A fitted model's guesses for materials that may not exist (not calculations)

We ran ML-r2SCAN on amorphous Sb29Ga14Se30Bi27 (remark: a learned potential made the glass) and found that its low-frequency dielectric constant is 34.3. We ran ML-r2SCAN+rVV10 on the (001) facet of CuYCaS3 (Pnma) and found that its ionisation energy is 3.51 eV.